Crystal & Space group & Case & Theory & Remark & Result \\
\hline
Hf2Ge2C & P63/mmc & (20-23) surface & ML-r2SCAN & - & surface energy 1.49 J/m² \\
amorphous Ge–As–B–S (30 at.% Ge, 20 at.% As, 17 at.% B and 33 at.% S) & - & - & ML-r²SCAN+rVV10 & a learned potential made the glass & density 3.65 g/cm³ \\
Rh5Ag & P-3m1 & (0001) surface & ML-RPBE & - & adsorption energy of H by RPBE 0.03 eV \\
FeSb(PO$_4$)$_2$ & P2$_1$/m & - & ML-r²SCAN+U & without LO-TO splitting & highest zone-center phonon frequency 1207 cm⁻¹ \\
NdAg2Si2 & I4/mmm & - & ML-r2SCAN & - & shear modulus 61 GPa \\
Tm$_2$CuSi$_2$O$_8$ & Cm & - & ML-HSE06 & - & formation energy -2.98 eV per atom \\
fcc Cu & - & dilute Co solute & ML-r2SCAN & - & heat of solution from its element 0.53 eV \\
NbV$_4$NiRh$_2$ & P4/mmm & (001) surface plane & an ML model of the study of adsorption in HSE06+D4 (starting from r²SCAN's structures) & - & adsorption energy of NH3 by HSE06+D4 -1.27 eV \\